Estimated by a model fitted to DFT

Crystal  Space group  Case  Theory  Result
4H-SiC  P63mc, #186  beryllium-cadmium pair (Be_C–Cd_C)  ML-predicted HSE  binding energy ((Be_C-Cd_C)^{••} from Be_C^{•} + Cd_C^{•}, positive if bound) 2.26 eV
Si  -  cobalt-lithium pair (Co_i–Li_i)  estimated HSE  binding energy (n-type limit, EF = Ec, positive if bound) 0.27 eV